Y2MgAg4Sc3 (space group P-4m2) / ML-DFT (r2SCAN) / Re(ε) at 633 nm -5.0
Li4Sm3Sc2Mn4Ge8 (space group Immm) / ML-DFT (r2SCAN) / Re(ε) at 633 nm 8.2